Output of a DFT surrogate for known or invented materials (not simulated directly).

Calculations on Ca5Ag3 deposited on AlGaN2(10-10) with ML-r2SCAN with HSE06 band edges (remark: this method failed a lab check) yield an E_c − E_F at the interface of 1.95 eV.

With ML-r2SCAN with HSE06 band edges, we obtain for TiSb on Ge(111) (remark: this method failed a lab check) an E_c − E_F at the interface of 0.49 eV.

Calculations on ZrCr2 deposited on CdSe(000-1) with ML-r2SCAN with HSE06 band edges (remark: this method failed a lab check) yield an E_c − E_F at the interface of 0.09 eV.

Calculations on IrTe2 deposited on Si(110), with Ga segregated at the interface with ML-r2SCAN with HSE06 band edges (remark: this method failed a lab check) yield an E_c − E_F at the interface of 0.64 eV.

Calculations on Re2P deposited on c-BN(110) with ML-r2SCAN with HSE06 band edges (remark: this method failed a lab check) yield an E_c − E_F at the interface of 3.17 eV.

Calculations on ZrCu5 deposited on AlGaN2(000-1) with ML-r2SCAN with HSE06 band edges (remark: this method failed a lab check) yield an E_c − E_F at the interface of 1.95 eV.

With ML-r2SCAN with HSE06 band edges, we obtain for TaNi2 on Ga2AsSb(001) (remark: this method failed a lab check) an E_c − E_F at the interface of 0.15 eV.

Calculations on Pt3Ga deposited on O-terminated diamond(111) with ML-r2SCAN with HSE06 band edges (remark: this method failed a lab check) yield an E_c − E_F at the interface of 3.84 eV.

With ML-r2SCAN with HSE06 band edges, we obtain for RuB2 deposited on InGaAs2(110) (remark: this method failed a lab check) an E_c − E_F at the interface of -0.21 eV.

Calculations on HfSi2 on diamond(110) with ML-r2SCAN with HSE06 band edges (remark: this method failed a lab check) yield an E_c − E_F at the interface of 4.24 eV.

Calculations on HfGe2 deposited on β-Ga2O3(010) with ML-r2SCAN with HSE06 band edges (remark: this method failed a lab check) yield an E_c − E_F at the interface of 0.09 eV.

With ML-r2SCAN with HSE06 band edges, we obtain for MoAl5 deposited on 6H-SiC(0001) (remark: this method failed a lab check) an E_c − E_F at the interface of 1.17 eV.

Calculations on YTe on ZnO(10-10) with ML-r2SCAN with HSE06 band edges (remark: this method failed a lab check) yield an E_c − E_F at the interface of -0.16 eV.

With ML-r2SCAN with HSE06 band edges, we obtain for TiRu on Ge(110) (remark: this method failed a lab check) an E_c − E_F at the interface of 0.48 eV.

With ML-r2SCAN with HSE06 band edges, we obtain for Nb3Sb deposited on O-terminated diamond(100) (remark: this method failed a lab check) an E_c − E_F at the interface of 3.19 eV.

With ML-r2SCAN with HSE06 band edges, we obtain for CuAl2 deposited on Si(111), with Cl segregated at the interface (remark: this method failed a lab check) an E_c − E_F at the interface of 0.53 eV.

With ML-r2SCAN with HSE06 band edges, we obtain for LaSe deposited on ZnO(000-1) (remark: this method failed a lab check) an E_c − E_F at the interface of 0.32 eV.

With ML-r2SCAN with HSE06 band edges, we obtain for PdGa deposited on GaN(000-1) (remark: this method failed a lab check) an E_c − E_F at the interface of 1.54 eV.

Calculations on Pt3Ga deposited on GaAs(100) with ML-r2SCAN with HSE06 band edges (remark: this method failed a lab check) yield an E_c − E_F at the interface of 0.75 eV.

Calculations on Cr deposited on 4H-SiC(000-1) with ML-r2SCAN with HSE06 band edges (remark: this method failed a lab check) yield an E_c − E_F at the interface of 1.21 eV.

With ML-r2SCAN with HSE06 band edges, we obtain for PdZn deposited on ZnO(10-10) (remark: this method failed a lab check) an E_c − E_F at the interface of 0.15 eV.

With ML-r2SCAN with HSE06 band edges, we obtain for ZrRh3 deposited on c-BN(001) (remark: this method failed a lab check) an E_c − E_F at the interface of 3.64 eV.

Calculations on Ni3Sn4 deposited on AlGaN2(0001) with ML-r2SCAN with HSE06 band edges (remark: this method failed a lab check) yield an E_c − E_F at the interface of 1.71 eV.

Calculations on HfNi2Si2 deposited on AlGaAs2(001) with ML-r2SCAN with HSE06 band edges (remark: this method failed a lab check) yield an E_c − E_F at the interface of 0.99 eV.

Calculations on Ta3B4 deposited on 4H-SiC(0001) with ML-r2SCAN with HSE06 band edges (remark: this method failed a lab check) yield an E_c − E_F at the interface of 0.95 eV.

Calculations on ScRe2 deposited on AlGaN2(0001) with ML-r2SCAN with HSE06 band edges (remark: this method failed a lab check) yield an E_c − E_F at the interface of 0.96 eV.

With ML-r2SCAN with HSE06 band edges, we obtain for Ni2In deposited on InP(110) (remark: this method failed a lab check) an E_c − E_F at the interface of 0.36 eV.

Calculations on Zr3Ir deposited on ZnO(0001) with ML-r2SCAN with HSE06 band edges (remark: this method failed a lab check) yield an E_c − E_F at the interface of -0.34 eV.

Calculations on PtZn deposited on ZnO(10-10) with ML-r2SCAN with HSE06 band edges (remark: this method failed a lab check) yield an E_c − E_F at the interface of 0.14 eV.

Calculations on TiAl3 deposited on 4H-SiC(0001) with ML-r2SCAN with HSE06 band edges (remark: this method failed a lab check) yield an E_c − E_F at the interface of 1.22 eV.

Calculations on Ir2Si deposited on InP(100) with ML-r2SCAN with HSE06 band edges (remark: this method failed a lab check) yield an E_c − E_F at the interface of 0.40 eV.

With ML-r2SCAN with HSE06 band edges, we obtain for TaIr3 deposited on AlN(10-10) (remark: this method failed a lab check) an E_c − E_F at the interface of 2.99 eV.